Estimates, from a fitted model

For each compound: ML-estimated band-gap energy [eV]; ML-estimated Debye temperature [K]
In8S1.61Te13.39: 1.0 160
SrIn3AgS6: 2.1 229
CdLi1.9K0.1SnS4: 2.9 267
BaLi(AsS2)3: 2.2 223
Ga1.95La0.05O3: 5.0 556
Ca1.92Ba0.08Bi2O5: 3.3 269
Ca3V2Se4O16: 2.9 364
monoclinic Na0.4K0.6AsSe2 (Cc, #9): 1.9 168
Cd0.995Al0.005Se: 1.8 181
Yb0.15Bi1.85SeO6: 3.2 270
K3B0.8Ta0.2Se3: 2.4 162
Dy2Ti1.9Ru0.1O7: 2.6 515
Re4(P2S)3: 1.1 419
monoclinic Ni2Sb2O7 (C2/m, #12): 2.8 498
Mn0.9Sr0.1Bi2Te4: 0.16 161
Sr0.0706Ba1.6934H2.529I: 3.1 204
Li4.85Ga0.15TeO6: 4.6 574
K6Li2MnH24W6O36: 3.1 288
Cd2Pt3Se8: 1.1 199
AgAl0.7La0.3Te2: 1.5 173
PAg6Se5Cl: 1.6 147
CdSe0.9S0.1: 1.7 185
monoclinic Si0.93Ge0.07O2 (Cc, #9): 7.7 509
DyTlBr4: 4.0 118